Estimates for ideal, clean interfaces

surrogate r2SCAN+rVV10 predicts that Pm-3m VIr3(100) on Pnma SrRuO3(100) has an ideal work of separation (W_sep) of 3.27 J m⁻².
surrogate r2SCAN+rVV10 predicts that Au(100) (Fm3̄m)/Ca₂PI(0001) (R3̄m) (remark: this method failed a lab check: work of separation) has an ideal work of separation (W_sep) of 0.4 J m⁻².
surrogate r2SCAN+rVV10 predicts that Rh(100) (Fm3̄m)/Ta₂O₅(110) (C2/c) (remark: this method failed a lab check: work of separation) has an ideal work of separation (W_sep) of 1.44 J m⁻².
surrogate r2SCAN+rVV10 gives Co₂Si(101) (Pnma)/BiI₃(011̄2) (R3̄) (remark: this method failed a lab check: work of separation) an ideal work of separation (W_sep) of 1.61 J m⁻².